SrCoMnN2 in Cc, no. 9 / ML-r2SCAN / vibrational free energy (1000 K): -278 meV/atom
MnSn2(AlO3)2 in C2/m, no. 12 / ML-r2SCAN+U+rVV10 / highest phonon frequency: 760 cm-1